Rough figures, taken from calculations and perturbed at random.

The (+3/+1) charge transition level above the VBM obtained with approximate PBE0 for C on O's site next to interstitial H in monoclinic HfO2 (P21/c) is 2.96 eV.
In approximate PBE0, the (-1/-3) charge transition level above the VBM associated with Sn on Hf's site next to interstitial F in monoclinic HfO2 (P21/c) (remark: Sn_Hf–F_i can rearrange into a lower defect) is about 5.42 eV.
The approximate DFT (r2SCAN) value of the (+2/0) charge transition level above the VBM for a pair made of substitutional selenium on the arsenic site and substitutional silicon on the gallium site in GaAs is 0.73 eV.
Method: approximate hybrid DFT (HSE06); property: (0/-2) charge transition level above the VBM; structure: a pair made of substitutional beryllium on the gallium site and substitutional zinc on the gallium site in CuAu-I ordered InGaAs2 (P-4m2, ordered arrangement of the alloy atoms) (remark: at or just beyond a band edge in HSE06); value: -0.01 eV.
We consider a pair made of substitutional nitrogen on the oxygen site and substitutional strontium on the hafnium site in HfO2 (Pca21), for which the approximate hybrid DFT (HSE06) (-2/-3) charge transition level above the VBM is about 2.98 eV.
Approximate DFT (r2SCAN) puts the (-1/-2) charge transition level above the VBM for a pair made of substitutional lutetium on the hafnium site and an interstitial lithium atom in monoclinic HfO2 (remark: some electrons of Lu_Hf–Li_i(-1) may be the host's own; some electrons of Lu_Hf–Li_i(-2) may be the host's own) at 4.81 eV.
When a pair made of gallium at a substitutional site and an interstitial iron atom in Si (remark: at or just beyond a band edge in HSE06) is treated with approximate hybrid DFT (HSE06), the (0/-1) charge transition level above the VBM is 1.07 eV.
Within the approximate hybrid DFT (HSE06) approximation, the (+2/0) charge transition level above the VBM for a pair made of substitutional zirconium on the silicon site and the oxygen vacancy in quartz (SiO2) (P3221) (remark: Zr_Si–v_O(+2) may not be converged) takes the value about 3.5 eV.
Question: For La on Al's site next to a vacancy of O in alpha-Al2O3 (R-3c), what is the (+1/0) charge transition level above the VBM in approximate PBE0? Answer: 5.21 eV.
If you need the (+1/0) charge transition level above the VBM for a pair made of substitutional germanium on the indium site and substitutional magnesium on the indium site in bixbyite In2O3, approximate DFT (r2SCAN) gives about -0.2 eV.
For a pair made of substitutional silicon on the germanium site and the germanium vacancy in rutile GeO2 (P42/mnm) (remark: Si_Ge–v_Ge(-4) may not be converged; Si_Ge–v_Ge can rearrange into a lower defect), the approximate DFT (r2SCAN) (-3/-4) charge transition level above the VBM is about 1.00 eV.
Next is Si vacancy in Si2N2O (Cmc21) (remark: the host may rearrange around v_Si(-2); v_Si can rearrange into a lower defect), where approximate hybrid DFT (HSE06) puts the (0/-2) charge transition level above the VBM at 2.67 eV.
The entry for a pair made of substitutional germanium on the gallium site and substitutional tin on the gallium site in beta-Ga2O3 (C2/m) (remark: at or just beyond a band edge in HSE06) records the approximate hybrid DFT (HSE06) (+2/0) charge transition level above the VBM as about 4.67 eV.
For a pair made of substitutional magnesium on the silicon site and substitutional phosphorus on the silicon site in β-Si3N4, the approximate hybrid DFT (HSE06) (0/-1) charge transition level above the VBM is about 0.77 eV.
For a pair made of substitutional aluminum on the silicon site and substitutional tin on the silicon site in low quartz (SiO2) (remark: some electrons of Al_Si–Sn_Si(-2) may be the host's own), we find the approximate hybrid DFT (HSE06) (-1/-2) charge transition level above the VBM to be about 7.6 eV.
With the approximate PBE0 functional, the (-1/-2) charge transition level above the VBM for a pair made of substitutional nitrogen on the oxygen site and substitutional zirconium on the aluminum site in alpha-Al2O3 works out to about 8.6 eV.
Approximate DFT (r2SCAN) | a pair made of substitutional boron on the germanium site and an interstitial fluorine atom in zincblende SiGe (ordered arrangement of the alloy atoms) (remark: B_Ge–F_i(0) can rearrange into a lower defect; B_Ge–F_i can rearrange into a lower defect) | (0/-2) charge transition level above the VBM | about 0.65 eV
